compound & symmetry & system & theory & γ$_{surf}$ [J/m2] \\
\hline
Bi$_{4}$Cu$_{3}$O$_{12}$ & #204 & (310) surface & ML-r2SCAN+rVV10 & 0.91 \\